These calculated values have been blurred a little, so none is exact

CdTe in F-43m, Ag atom at an interstitial site [+1], zinc-blende by approximate r2SCAN → long-range migration barrier (in all three dimensions) 0.37 eV
WS2 in P63/mmc, Li_i in the +1 charge state, bulk 2H by approximate r2SCAN → migration barrier (within the (0 0 1) plane) 0.61 eV
monoclinic ZrO2, first-neighbour pair formed by one C atom in place of a host O atom and Si substituting for Zr by approximate HSE06 (remark: the host may rearrange around C_O(+4)) → binding energy of the +4 complex 3.28 eV
monoclinic HfO2 in P21/c, La on Hf's site next to Sr on Hf's site by approximate HSE06 (remark: the host may rearrange around La_Hf–Sr_Hf(0); the host may rearrange around La_Hf–Sr_Hf(-1)) → (0/-1) level measured from the valence band maximum 0.94 eV
bixbyite Y2O3, silicon replacing an yttrium atom next to zirconium in place of one yttrium atom by approximate HSE06 → +2/0 thermodynamic level (from VBM) 4 eV
hafnon, HfSiO4, complex of aluminum substituting for silicon and titanium replacing a hafnium atom by approximate HSE06 → energy released by the reaction Al_Si(-1) + Ti_Hf(-1) → Al_Si–Ti_Hf(-2) -0.64 eV
diamond cubic Si in Fd-3m, P_Si-Si_i pair by approximate HSE06 (remark: P_Si–Si_i(0) has rearranged away from the named sites; P_Si–Si_i(-1) has rearranged away from the named sites) → 0/-1 ionization level above the VBM 0.73 eV
diamond, sulfur replacing a carbon atom paired with sulfur substituting for carbon by approximate HSE06 → binding energy for all-neutral constituents 1.29 eV
cuprite Cu2O, Mg_Cu-Mg_Cu pair by approximate HSE06 (remark: the host may rearrange around Mg_Cu–Mg_Cu(0)) → binding energy (positive if they attract) (between neutral defects) 1.67 eV
GaP in F-43m, K interstitial with charge +1, zinc-blende by approximate r2SCAN → rate-limiting migration barrier (in all three dimensions) 1.12 eV
bcc Mo, Si_Mo–V_Mo pair by approximate r2SCAN → long-range migration barrier (in all three dimensions) 1.44 eV
Hf0.5Zr0.5O2 in hafnia's polar orthorhombic form, with Hf and Zr in alternate (001) planes, complex of Al substituting for Hf and Mg at a Hf site by approximate HSE06 → fixed-charge binding energy for Al_Hf(-1) + Mg_Hf(-2) → Al_Hf–Mg_Hf(-3) 0.08 eV